Machine-learning estimates for real and hypothetical materials.

ML-r²SCAN+rVV10 run on C10H21IN2O (P21) finished: hole effective mass = 11.0 m_e
ML-DFT (r2SCAN) run on NdErB2N4 (R32) finished: hole effective mass = 1.16 m_e
ML-DFT (r2SCAN) run on Li3AgGe2Pd2Se21S4 (C2/c) finished: hole effective mass = 2.66 m_e
ML-r²SCAN+rVV10 run on SrSe2 (C2/c) finished: hole effective mass = 0.85 m_e